crystal	symmetry	functional	remark	ω_max(Γ) [cm⁻¹]
NbNiGe	Pnma	ML-r²SCAN	without LO-TO splitting	297
Zn2RhSbO6	Pmn2_1	ML-r²SCAN	without LO-TO splitting	726
Cu2ZnO4	I4_1/amd	ML-r²SCAN	without LO-TO splitting	674
Cd2SnGeSb4	I-4	ML-r²SCAN+rVV10	without LO-TO splitting	215
vanadium tetrasulfide (VS4)	C2/c	ML-r²SCAN+rVV10	without LO-TO splitting	559
Mg2PdGeO6	I4/m	ML-r²SCAN	without LO-TO splitting	742
EuInO2(O2)	Imma	ML-r²SCAN	without LO-TO splitting	813
Nd3AuO6	P-1	ML-r²SCAN	without LO-TO splitting	623
GdTa3ZnP4O13	P21/c	ML-r²SCAN	without LO-TO splitting	1070
BaSn3S4	Pnnm	ML-r²SCAN	without LO-TO splitting	311
Ti2TaC2Sb2	R-3m	ML-r²SCAN	without LO-TO splitting	656
metaboric acid (HBO2)	Ama2	ML-r²SCAN+U	without LO-TO splitting	3131